Surrogate-model predictions

zinc blende SiGe, Pt_Si–V_Si complex, an ordered alloy; surrogate HSE06; binding energy (energy released on pairing) for Pt_Si (q = +1) + V_Si (q = 0) ⇌ (Pt_Si-V_Si) (q = +1): 0.79 eV